Surrogate-model predictions

With ML-predicted HSE06, we obtain for a missing As atom next to a Li_i interstitial in ZB GaAs (remark: shallow levels aren't counted) a ε(0/-2) measured down from the conduction band edge of 0.11 eV.
Calculations on zirconium replacing a hafnium atom beside a Fe_Hf substitution in monoclinic HfO2 with ML-estimated HSE06 (remark: shallow levels aren't counted) yield a +1/0 thermodynamic level below the CBM of 4.96 eV.
Calculations on the Be_Y-Ge_Y pair in bixbyite Y2O3 with ML-estimated HSE06 (remark: shallow levels aren't counted) yield a distance of the +1/0 level below the conduction band of 4.45 eV.
With surrogate HSE06, we obtain for interstitial Mn and Sc substituting for Ti on neighbouring sites in rutile TiO2 (remark: shallow levels aren't counted) a transition level below conduction band (+3/+2) of 2.15 eV.
With estimated HSE06, we obtain for the P_Si-Zr_Si complex in β-Si3N4 (space group P63/m) (remark: shallow levels aren't counted) a -1/-2 level below the conduction band minimum of 1.05 eV.
Calculations on As replacing an In atom next to Li substituting for In in bixbyite In2O3 (space group Ia-3) with surrogate HSE06 (remark: shallow levels aren't counted) yield a distance of the +2/+1 level below the conduction band of 2.07 eV.
With ML-estimated HSE06, we obtain for the nearest-neighbour configuration of As on the Hf sublattice and Ca at a site normally held by Hf in Hf0.5Zr0.5O2 in hafnia's polar orthorhombic form, with Hf and Zr in alternate (001) planes (remark: shallow levels aren't counted) a transition level below conduction band (+1/-1) of 4.44 eV.
With surrogate HSE06, we obtain for the nearest-neighbour pair of Sb at a site normally held by Ge and Pd substituting for Si in SiGe, ordered as zinc blende (the real alloy is random) (remark: shallow levels aren't counted) a ε(+1/0) measured down from the conduction band edge of 0.88 eV.
With ML-estimated HSE06, we obtain for phosphorus on the oxygen site beside calcium substituting for zirconium in ZrSiO4 (space group I41/amd) (remark: shallow levels aren't counted) a +4/+3 transition level relative to the CBM (downward) of 5.79 eV.
Calculations on an extra Li atom between lattice sites immediately neighbouring Ag substituting for Zn in zinc-blende ZnS with surrogate HSE06 (remark: shallow levels aren't counted) yield a E_C − ε(+1/0) of 3.22 eV.
Calculations on the nearest-neighbour pair of As occupying one Al site and C occupying one O site in rhombohedral LaAlO3 with estimated HSE06 (remark: shallow levels aren't counted) yield a transition level below conduction band (+1/0) of 2.61 eV.
Calculations on Mo substituting for Ga with Mg at a site normally held by Ga as its nearest neighbour in β-Ga2O3 with surrogate HSE06 (remark: shallow levels aren't counted) yield a +2/+1 thermodynamic level below the CBM of 2.45 eV.